{"formula": "glassy tungsten-copper (64 at.% W and 36 at.% Cu)", "xc": "ML-DFT-r2SCAN", "remark": "a learned potential made the glass", "mean bond length [Å]": 2.765}
{"formula": "germanium-tellurium-selenium glass (13 at.% Ge, 77 at.% Te and 10 at.% Se)", "xc": "ML-r²SCAN+rVV10", "remark": "a learned potential made the glass", "mean bond length [Å]": 2.708}
{"formula": "germanium-silicon-antimony-sulfur glass (59 at.% Ge, 6 at.% Si, 10 at.% Sb and 25 at.% S)", "xc": "ML-r²SCAN+rVV10", "remark": "a learned potential made the glass", "mean bond length [Å]": 2.448}
{"formula": "silicon-antimony-tellurium glass (9 at.% Si, 17 at.% Sb and 74 at.% Te)", "xc": "ML-r²SCAN+rVV10", "remark": "a learned potential made the glass", "mean bond length [Å]": 2.788}
{"formula": "Ta-Si-Hf-Al-O glass (cation ratio Ta:Si:Hf:Al = 41:28:18:13)", "xc": "ML-r²SCAN+rVV10", "remark": "a learned potential made the glass", "mean bond length [Å]": 1.886}
{"formula": "gallium-iron-silver-selenium glass (32 at.% Ga, 23 at.% Fe, 13 at.% Ag and 32 at.% Se)", "xc": "ML-r²SCAN+rVV10", "remark": "a learned potential made the glass", "mean bond length [Å]": 2.616}
{"formula": "amorphous Fe47P30Ta23", "xc": "ML-DFT-r2SCAN", "remark": "a learned potential made the glass", "mean bond length [Å]": 2.624}
{"formula": "silicon-arsenic-tellurium glass (30 at.% Si, 24 at.% As and 46 at.% Te)", "xc": "ML-r²SCAN+rVV10", "remark": "a learned potential made the glass", "mean bond length [Å]": 2.513}
{"formula": "(Te0.77Si0.23)O2 glass", "xc": "ML-r²SCAN+rVV10", "remark": "a learned potential made the glass", "mean bond length [Å]": 1.887}
{"formula": "amorphous In43Ge35Sn22 oxide", "xc": "ML-r²SCAN+rVV10", "remark": "a learned potential made the glass", "mean bond length [Å]": 2.031}
{"formula": "Al-Nb-Ti-O glass (cation ratio Al:Nb:Ti = 48:39:13)", "xc": "ML-r²SCAN+rVV10", "remark": "a learned potential made the glass", "mean bond length [Å]": 1.897}
{"formula": "amorphous Nb36Si26Hf21Al17 oxide", "xc": "ML-r²SCAN+rVV10", "remark": "a learned potential made the glass", "mean bond length [Å]": 1.894}